Within ML-r2SCAN, amorphous 42.7Al2O3–28.2Ta2O5–29.1GeO2 (mol%) (remark: a learned potential made the glass) is found to have a ΔEf of -2.88 eV per atom.